Output of a DFT surrogate for materials that may not exist (not first-principles results).

With ML-DFT (r2SCAN), we obtain for SiO2/HfO2 (amorphous, oxide dipole layer with Pr/Ta = 75/25) (remark: a learned potential made the glass; this method failed a lab check; the HfO2 is largely crystalline) a threshold-voltage change (ΔV_TH) of -0.454 V.

With ML-r²SCAN with HSE06 band edges, we obtain for a film of HfRu on In2AsP(110) (remark: this method failed a lab check) an n-type SBH of -0.11 eV.